ML estimates for materials that may not exist (not first-principles results).

Compound & Space group & System & Functional & Result \\
\hline
platinum carbide (PtC2) & C2 & - & ML-r²SCAN+rVV10 & absorptive part of the interband relative permittivity at 0.75 eV 15.6 \\
CoNaHP2O7 & P1 & - & ML-HSE06 & predicted smallest direct band-gap energy E_g,dir 4.95 eV \\
MgPd6Bi intermetallic & P4/mmm & - & ML-r²SCAN & density of states at the Fermi energy 0.539 per eV per atom \\
yttrium copper cobalt oxide (YCu4Co3O12) & Im-3 & - & ML-r²SCAN+U & highest magnetic moment on any atom 1.45 μ_B \\
MnNiZn & Imm2 & - & ML-r²SCAN & reflectance at the dip 45.4 % \\
Y2GeSe & R-3m & - & ML-r²SCAN+rVV10 & density of states at the Fermi energy 0.127 per eV per atom \\
BaEu2Zn intermetallic & P4/mmm & - & ML-r²SCAN+rVV10 & unsigned degree of spin polarisation at E_F 0.4 % \\
Mo2Ti2Dy2P5Cl2O24 & C2/m & - & ML-r²SCAN & energy separation between the two highest valence bands 0.051 eV \\
barium indium mercury sulfide (BaIn2HgS5) & P6_3cm & - & ML-r²SCAN+rVV10 & F_vib(100 K) 24.2 meV per atom \\
K3BSb2 & C2/c & - & ML-r²SCAN+rVV10 & stiffness coefficient c66 6.6 GPa \\
SrRuPdIn2 & P2/m & - & ML-r²SCAN & small-sphere absorption in water over the 400–700 nm range 23.2 μm²/μm³ \\
calcium cobalt palladium germanide (CaCoPdGe2) & P4_2/mmc & - & ML-r²SCAN & tensile modulus 122 GPa \\
P6/mmm YCu5(10-10) on Pm-3m ScPd3(110) & - & - & ML-r²SCAN+rVV10 & minimum interfacial distance 2.46 Å \\
CrIr2Au intermetallic & P4/mmm & - & ML-r²SCAN & μ_0M_s 0.175 T \\
neodymium indium sulfide (Nd3In5S12) & P2_1/m & - & ML-r²SCAN & inverse volume compressibility 66 GPa \\
ZnCN2 & I-42d & (110) surface & ML-r²SCAN & predicted E_g,surf 3.34 eV \\